README: all listed values are machine-learned estimates of what the stated method would give and should not be cited as calculations or measurements. Some random noise has been added.

ML-estimated DFT-r2SCAN | the Be_Ge substitutional defect at the interface of NbN on Ge (001) (remark: an idealized interface) | interface segregation energy | about -0.5 eV
In the case of V₃Si (A15) on Si (110) with the Co_i defect at the interface (remark: an idealized interface), the dopant segregation energy from ML-estimated DFT-r2SCAN is -2.0 eV.
The predicted segregation energy (minimum dopant energy over interface sites minus its energy within the semiconductor) for the Fe_i defect at the interface that Si (110) forms with Sb (remark: an idealized interface), using ML-estimated DFT-r2SCAN, is -0.4 eV.
Question: For one O atom in an interstitial position at the plane of contact between V₃Pd and Si (111) (remark: an idealized interface), what is the interface segregation energy (lowest-energy interface site minus semiconductor bulk site) in ML-estimated DFT-r2SCAN? Answer: -0.63 eV.
Note on the Na_i defect placed at the TiCu (relaxed from COD 1524654)-on-Si (001) interface (remark: an idealized interface): best-site segregation energy with ML-estimated DFT-r2SCAN is -0.93 eV.
For the dopant segregation energy of Pd at an interstitial site at the interface between Pd₅B₂ and Si (111) (remark: an idealized interface), ML-estimated DFT-r2SCAN yields -1.1 eV.
This section concerns an extra O atom between lattice sites in the interfacial region of ScNi₂Ga/Si (001) (remark: an idealized interface), whose minimum segregation energy (interface minus semiconductor interior, at the most favourable site) in ML-estimated DFT-r2SCAN is -0.69 eV.
The ML-estimated DFT-r2SCAN solute segregation energy (energy with the dopant at its preferred interface site less that with it in the semiconductor) for the Ga-on-Si substitution at the interface between Ti₃Pd₅ and Si (110) (remark: an idealized interface) is about -1.1 eV.
We report the ML-estimated DFT-r2SCAN interfacial segregation energy for Cl at an interstitial site placed at the HfGe₂-on-Si (110) interface (remark: an idealized interface) as -3.63 eV.
Going by ML-estimated DFT-r2SCAN, the energy of segregation (dopant at the optimal interface site minus dopant in the semiconductor) for Ga on a host lattice site at the plane of contact between Lu and Si (110) (remark: an idealized interface) should be -0.69 eV.
The short answer is that the ML-estimated DFT-r2SCAN interfacial segregation energy for the a-Sc₀.₉Al₀.₁O₁.₅/Si (001) interface with Se occupying one Si site (remark: an idealized interface; a learned potential made the glass) is -1.2 eV.
For the segregation energy (negative when the best interface site is more stable than a site inside the semiconductor) of one S atom in an interstitial position at the plane of contact between Zr₅Ge₃ and Si (110) (remark: an idealized interface), ML-estimated DFT-r2SCAN yields -1.73 eV.
Within the ML-estimated DFT-r2SCAN approximation, the interface segregation energy (referenced to the dopant inside the semiconductor, negative if the best interface site attracts it) for one Ni atom in an interstitial position located at the Ge (001)/TaPd₃ (relaxed from COD 1523443) boundary (remark: an idealized interface) takes the value -0.9 eV.
In ML-estimated DFT-r2SCAN, the dopant segregation energy associated with N on the Si sublattice in the interfacial region of VGe₂/Si (001) (remark: an idealized interface) is -3.5 eV.
The ML-estimated DFT-r2SCAN result for the interface segregation energy of the YGa₆/SiGe (110) interface with the O_i defect (remark: an idealized interface) is -1.7 eV.
In the case of B on a host lattice site located at the Ge (001)/VIr₃ boundary (remark: an idealized interface), the interfacial segregation energy from ML-estimated DFT-r2SCAN is -1.18 eV.
[ML-estimated DFT-r2SCAN] The segregation energy (final minus initial energy as the dopant leaves the semiconductor interior for the best interface site) for substitutional In on the Si site at the buried interface of Mg₂La (relaxed from COD 2206344)-covered Si (111) (remark: an idealized interface) is -1.58 eV.
